1. K$_{2}$ZrCr$_{3}$O$_{12}$ (Cm, no. 8): ML-r2SCAN shifted to the HSE06 gap Abbe number V$_{d}$ 15.1
2. ScF3 (Pnma): ML-r2SCAN+U shifted to the HSE06 gap Abbe number V$_{d}$ 83
3. TbAmV2O8 (I-4m2): ML-r2SCAN shifted to the HSE06 gap Abbe number V$_{d}$ 27.3
4. C$_{12}$H$_{8}$Cl$_{2}$N$_{2}$O$_{5}$ (P$\bar{1}$, no. 2): ML-r2SCAN+rVV10 shifted to the HSE06 gap Abbe number V$_{d}$ 13.9
5. C8H10I2 (P422): ML-r2SCAN+rVV10 shifted to the HSE06 gap Abbe number V$_{d}$ 24.7
6. BaGeN$_{2}$ (P2$_{1}$/c, no. 14): ML-r2SCAN shifted to the HSE06 gap Abbe number V$_{d}$ 20.9
7. Ba2GeSi2O7 (C2/c): ML-r2SCAN shifted to the HSE06 gap Abbe number V$_{d}$ 39.8
8. Sr2YCoO5 (P21/c): ML-r2SCAN+U shifted to the HSE06 gap Abbe number V$_{d}$ 20.5
9. KTl(HF$_{2}$)$_{2}$ (P$\bar{1}$, no. 2): ML-r2SCAN shifted to the HSE06 gap Abbe number V$_{d}$ 40.8
10. C10H22ZnTc4O16P4 (P-1, no. 2): ML-r2SCAN+U+rVV10 shifted to the HSE06 gap Abbe number V$_{d}$ 20.8
11. Ca$_{2}$CrSbO$_{6}$ (R3m, no. 160): ML-r2SCAN+U shifted to the HSE06 gap Abbe number V$_{d}$ 32.6
12. K$_{3}$Na$_{3}$Re$_{2}$TcF$_{18}$ (Pm, no. 6): ML-r2SCAN shifted to the HSE06 gap Abbe number V$_{d}$ 54.6
13. MnFe$_{2}$Ta$_{2}$(PO$_{4}$)$_{6}$ (R$\bar{3}$, no. 148): ML-r2SCAN+U shifted to the HSE06 gap Abbe number V$_{d}$ 27.1
14. BaNb$_{2}$O$_{6}$ (P2$_{1}$/c, no. 14): ML-r2SCAN shifted to the HSE06 gap Abbe number V$_{d}$ 24.5
15. LuV$_{2}$O$_{6}$ (P$\bar{1}$, no. 2): ML-r2SCAN+U shifted to the HSE06 gap Abbe number V$_{d}$ 13.1
16. LiBP4O12 (Pbcn): ML-r2SCAN shifted to the HSE06 gap Abbe number V$_{d}$ 91
17. C$_{6}$H$_{14}$Si$_{4}$O$_{4}$S (C2/c, no. 15): ML-r2SCAN+rVV10 shifted to the HSE06 gap Abbe number V$_{d}$ 51.3
18. C$_{14}$H$_{38}$N$_{4}$GaO$_{10}$ (P$\bar{1}$, no. 2): ML-r2SCAN+rVV10 shifted to the HSE06 gap Abbe number V$_{d}$ 66
19. C$_{12}$H$_{8}$Br$_{2}$N$_{4}$Ni (P2$_{1}$/c, no. 14): ML-r2SCAN+rVV10 shifted to the HSE06 gap Abbe number V$_{d}$ 20.3
20. K4HfS4 (I-42m): ML-r2SCAN+rVV10 shifted to the HSE06 gap Abbe number V$_{d}$ 19.4
21. NaRb$_2$SbCl$_6$ (Fm-3m, #225): ML-r2SCAN+rVV10 shifted to the HSE06 gap Abbe number V$_{d}$ 18.3
22. FrSc(ZnO$_{4}$)$_{2}$ (C2/m, no. 12): ML-r2SCAN shifted to the HSE06 gap Abbe number V$_{d}$ 37.5
23. Cs$_{2}$Al$_{2}$Sn$_{3}$O$_{10}$ (Fdd2, no. 43): ML-r2SCAN shifted to the HSE06 gap Abbe number V$_{d}$ 42.3
24. Ba$_{6}$CdZr(BO$_{3}$)$_{6}$ (R$\bar{3}$, no. 148): ML-r2SCAN shifted to the HSE06 gap Abbe number V$_{d}$ 52.4
25. ZrTl$_{4}$TcBr$_{12}$ (R$\bar{3}$, no. 148): ML-r2SCAN+rVV10 shifted to the HSE06 gap Abbe number V$_{d}$ 8.7
26. C$_{14}$H$_{12}$Br$_{2}$N$_{2}$ (P2$_{1}$/c, no. 14): ML-r2SCAN+rVV10 shifted to the HSE06 gap Abbe number V$_{d}$ 19.8
27. SrIn$_{2}$ZrTe$_{6}$ (R3, no. 146): ML-r2SCAN shifted to the HSE06 gap Abbe number V$_{d}$ 5.75
28. LaHfF$_{7}$ (P2$_{1}$/c, no. 14): ML-r2SCAN shifted to the HSE06 gap Abbe number V$_{d}$ 94
29. ZnSbCl$_{7}$ (C2/c, no. 15): ML-r2SCAN+rVV10 shifted to the HSE06 gap Abbe number V$_{d}$ 17.2
30. KSrLaWO$_{6}$ (F$\bar{4}$3m, no. 216): ML-r2SCAN shifted to the HSE06 gap Abbe number V$_{d}$ 25.1
31. BaFe$_{4}$As$_{2}$O$_{12}$ (I4/m, no. 87): ML-r2SCAN+U shifted to the HSE06 gap Abbe number V$_{d}$ 20.3
32. Ba$_{3}$WO$_{5}$Cl$_{2}$ (Cmcm, no. 63): ML-r2SCAN shifted to the HSE06 gap Abbe number V$_{d}$ 40.3